Estimates, from a fitted model

ML-estimated formation enthalpy [eV/atom]
Ni2PtTi, -0.63
Ba2N5Na4O10, -1.20
O12Rh2Se3, -0.75
AlF6KSr, -3.87
hexagonal B2Cl3La3O6 [P6_3/m], -3.26
NH4ScS1.95Se0.05O8, -1.59
CuAs0.95V0.05O5.5H4, -1.14
HfPr6, -0.06
Bi3Cl11Zn, -1.07
Nb1.068V0.06Se2, -0.99
K2Al2Ta2O9, -3.07
Cl5I, -0.32
Sn0.05Pb0.95Br2, -0.96
Pt7Ti, -0.42
GeS4Sn, -0.46
Na0.75Eu0.25Tl, -0.29